ML-HSE06 gives Br_S in BaS2 (barium disulfide) [C2/c] (remark: further charges may be stable) an ε(0/-) − Ev of 1.72 eV. ML-r2SCAN+rVV10 gives BaY2Mn2S8 [P-6m2] a hole mass of 0.81 m_0. ML-HSE06 + spin-orbit coupling gives GaAs0.8125P0.1875/Si on Si(001) (remark: this method failed a lab check) a valence band offset (GaAs0.8125P0.1875 relative to Si) of 0.43 eV. ML-r2SCAN predicts that MgPd14Sn [P4/mmm] has a bulk elastic modulus of 171 GPa. ML-r2SCAN+rVV10 predicts that Li(100) on AlN(0001)A (remark: this method failed a lab check) has an ideal work of separation of 2.29 J m⁻². ML-HSE06 gives V_O in C25H34O3 [P1] (remark: further charges may be stable) an ε(+/0) − Ev of 1.03 eV. ML-r2SCAN+rVV10 with HSE06 band edges predicts that 1L-PtSe2 in contact with CuZn(110) (remark: this method failed a lab check) has an n-type barrier height of 0.89 eV. ML-r2SCAN predicts that EuTa7O19 [P-6c2] (at 300 kelvin) has a lattice thermal conductivity without isotope scattering of 2.02 W/(m·K). ML-r2SCAN predicts that AgZn2BO4 [Pmn21] has an electron effective mass m* of 0.34 m_0. ML-HSE06 + spin-orbit coupling gives Al0.9375Ga0.0625As0.625P0.375/In0.8125Ga0.1875As on GaAs(001) (remark: this method failed a lab check) a conduction band offset (In0.8125Ga0.1875As relative to Al0.9375Ga0.0625As0.625P0.375) of -0.55 eV. ML-HSE06 + spin-orbit coupling predicts that the AlSb0.9375As0.0625/Al0.8125In0.1875Sb heterojunction on InAs(001) (remark: this method failed a lab check) has a valence band offset (AlAs0.0625Sb0.9375 relative to In0.1875Al0.8125Sb) of -0.19 eV. ML-HSE06 gives the (201) surface of BaSeO4 [Cmce] (from the bulk band edges) an ionization potential (IP) of 8.59 eV. ML-HSE06 gives Y2ScTaO6 [P21/c] an ion-clamped dielectric constant of 5.24. ML-HSE06 predicts that Ag8MnHf4O4(PO4)7 [P212121] has an estimated bandgap energy of 2.34 eV. ML-r2SCAN gives a film of PdPb2 on GaN(000-1) an interface energy of 1.54 J m⁻². ML-r2SCAN gives Pd7Pt6Cu19 [R-3m] an E_f of -0.11 eV/atom. ML-r2SCAN gives Fe5Pt6Si [Immm] a bulk elastic modulus of 221 GPa. ML-r2SCAN+D3 predicts that amorphous Ge31S33Se36 (remark: a learned potential made the glass) has a form. energy of -0.21 eV/atom. ML-r2SCAN with HSE06 band edges predicts that a film of Pd2Si on diamond(100) (remark: this method failed a lab check) has an n-type barrier height of 4.54 eV. ML-r2SCAN gives CoMg on amorphous ZrO2 (remark: a learned potential made the glass; this method failed a lab check) an effective gate work function φm,eff of 3.52 eV. ML-r2SCAN gives YSbF7 [P21/m] an electron effective mass m* of 2.8 m_0. ML-r2SCAN predicts that BaFe(BF4)F2 [P1] has a hole mass of 48 m_0. ML-r2SCAN gives a dilute Cu solute in Al [Fm-3m] a ΔH_sol (elemental solute reference) of -0.09 eV. ML-r2SCAN with HSE06's shift predicts that a-Zr0.47Ti0.29Ta0.24O2.12 (remark: a learned potential made the glass; this method failed a lab check) has an estimated band gap energy by the Tauc method of 4.37 eV. ML-HSE06 + spin-orbit coupling gives In0.375Al0.375Ga0.25N/AlN on GaN(0001) (remark: this method failed a lab check) a valence band offset (In0.375Al0.375Ga0.25N relative to AlN) of 0.71 eV. ML-r2SCAN predicts that BaRhTaO6 [P312] has an electron effective mass m* of 11.6 m_0. ML-HSE06 + spin-orbit coupling gives the Cd0.3125Zn0.6875Se/Ge heterojunction on InP(110) (remark: this method failed a lab check) a valence band offset (Zn0.6875Cd0.3125Se relative to Ge) of -1.51 eV. ML-r2SCAN0 predicts that TlInF6 [Pmn21] has an estimated bandgap energy of 5.53 eV. an ML model of the study of a defect (r2SCAN, against HSE06's band edges) gives H_i in Ag2BeSiS4 [I-4] (remark: further charges may be stable) a ΔHf of the defect at EF = E_VBM + Eg/2 in its most favorable growth limit of 1.98 eV. ML-r2SCAN predicts that the amorphous SiO2/HfO2 interface modified by an oxide layer of 75 at.% Yb and 25 at.% Gd on a cation basis (remark: a learned potential made the glass; this method failed a lab check; the HfO2 is largely crystalline) has a threshold voltage shift of -0.326 V. ML-r2SCAN+rVV10 predicts that Cs5Li10La3Y2Sb4P6 [P-1] has an estimated bandgap energy of 0.93 eV. ML-HSE06 predicts that Sn_Bi in Y3BiO7 [P-1] (remark: further charges may be stable) has an ε(0/-) − Ev of 0.66 eV.